Estimated by a model fitted to DFT

Compound & Space group & Case & Theory & Remark & Charge-state transition level (2+/3+) referenced to the VBM [eV] \\
\hline
wurtzite AlN & P63mc & Hf on Al's site next to W on Al's site & estimated HSE06 & shallow levels aren't counted & 1.83 \\